Surrogate-model predictions

{"compound": "tetragonal ZrO2(100)/rhombohedral NdAlO3(10-14)", "method": "ML-r2SCAN+rVV10", "work of separation [J/m²]": 2.14}
{"compound": "cubic VN(100)/orthorhombic Ca2SnO4(111)", "method": "ML-r2SCAN+rVV10", "remark": "this method failed a lab check: work of separation", "work of separation [J/m²]": 1.34}
{"compound": "monoclinic MoTe2(001)/orthorhombic NiSi(011)", "method": "ML-r2SCAN+rVV10", "work of separation [J/m²]": 0.76}
{"compound": "P6/mmm LaCu2(10-11) on Fm-3m Ni(111)", "method": "ML-r2SCAN+rVV10", "work of separation [J/m²]": 3.39}
{"compound": "Fd-3m ZnAl2O4(110) on Pnma LaLuO3(100)", "method": "ML-r2SCAN+rVV10", "work of separation [J/m²]": 2.8}
{"compound": "orthorhombic Ca2Si(001)/rhombohedral MgTiO3(10-14)", "method": "ML-r2SCAN+rVV10", "work of separation [J/m²]": 1.5}
{"compound": "tetragonal ZnGa2Te4(100)/cubic BaSnO3(100)", "method": "ML-r2SCAN+rVV10", "work of separation [J/m²]": 0.41}
{"compound": "cubic BeSe(110)/tetragonal HfO2(001)", "method": "ML-r2SCAN+rVV10", "work of separation [J/m²]": 1.41}
{"compound": "AlF3(10−10) (rhombohedral trifluoride type)/Tl(0001) interface", "method": "ML-r2SCAN+rVV10", "remark": "this method failed a lab check: a work of adhesion's change between two substrates", "work of separation [J/m²]": 0.26}
{"compound": "Cc Ga2Se3(010) on P-3m1 MgBr2(0001)", "method": "ML-r2SCAN+rVV10", "work of separation [J/m²]": 0.15}
{"compound": "orthorhombic PtGe2(010)/cubic ScAl3(111)", "method": "ML-r2SCAN+rVV10", "work of separation [J/m²]": 2.21}
{"compound": "cubic Cu(111)/tetragonal KN3(100)", "method": "ML-r2SCAN+rVV10", "remark": "this method failed a lab check: work of separation", "work of separation [J/m²]": 0.59}
{"compound": "cubic NdZn(100)/cubic TiN(100)", "method": "ML-r2SCAN+rVV10", "work of separation [J/m²]": 1.81}
{"compound": "cubic Ir3Ge7(110)/trigonal SiO2(10-11)", "method": "ML-r2SCAN+rVV10", "remark": "this method failed a lab check: work of separation", "work of separation [J/m²]": 1.52}
{"compound": "cubic NbRh3(100)/hexagonal WN(0001)", "method": "ML-r2SCAN+rVV10", "work of separation [J/m²]": 5.97}
{"compound": "C(111) (diamond structure)/Re(0001) interface", "method": "ML-r2SCAN+rVV10", "remark": "this method failed its lab check", "work of separation [J/m²]": 2.68}